Estimates from a network trained on simulations for possibly hypothetical materials (not calculations)

According to ML-r2SCAN with HSE06's shift, a-Al2O3-Nb2O5-TiO2 (molar ratio 33.6:22.7:43.8) (remark: a learned potential made the glass; this method failed a lab check) has a predicted Tauc gap of 4.2 eV.
According to ML-r2SCAN with HSE06's shift, a-Si0.74Ti0.19Al0.07O0.82N0.76 (remark: a learned potential made the glass; this method failed a lab check) has a predicted Tauc gap of 3.5 eV.
At the ML-r2SCAN with HSE06's shift level, a-SrO-Al2O3-ZrO2 (molar ratio 66.7:19:14.3) (remark: a learned potential made the glass; this method failed a lab check) shows a predicted Tauc gap of 5.0 eV.
At the ML-r2SCAN with HSE06's shift level, amorphous Ni41Al33Y26 oxynitride with 17% N (remark: a learned potential made the glass; this method failed a lab check) shows a predicted Tauc gap of 3.8 eV.
According to ML-r2SCAN with HSE06's shift, a-Ta2O5-PbO-Bi2O3 (molar ratio 54.1:36.1:9.8) (remark: a learned potential made the glass; this method failed a lab check) has a predicted Tauc gap of 4.2 eV.
According to ML-r2SCAN with HSE06's shift, amorphous As19Sn22Ge8Se51 (remark: a learned potential made the glass; this method failed a lab check) has a predicted Tauc gap of 1.0 eV.
At the ML-r2SCAN with HSE06's shift level, a-La2O3-HfO2 (molar ratio 75.4:24.6) (remark: a learned potential made the glass; this method failed a lab check) shows a predicted Tauc gap of 5.0 eV.
According to ML-r2SCAN with HSE06's shift, a-Ga2O3-SiO2-ZrO2-Sc2O3 (molar ratio 23.8:46.4:21.2:8.6) (remark: a learned potential made the glass; this method failed a lab check) has a predicted Tauc gap of 5.4 eV.
According to ML-r2SCAN with HSE06's shift, a-Te50S27Ge12Ta11 (remark: a learned potential made the glass; this method failed a lab check) has a predicted Tauc gap of 0.8 eV.
At the ML-r2SCAN with HSE06's shift level, a-S73Ge12Sb10As5 (remark: a learned potential made the glass; this method failed a lab check) shows a predicted Tauc gap of 2.2 eV.
According to ML-r2SCAN with HSE06's shift, a-Si0.67La0.17Ba0.16O0.57N0.79 (remark: a learned potential made the glass; this method failed a lab check) has a predicted Tauc gap of 4.1 eV.
At the ML-r2SCAN with HSE06's shift level, amorphous La64O36 oxide (remark: a learned potential made the glass; this method failed a lab check) shows a predicted Tauc gap of 5.2 eV.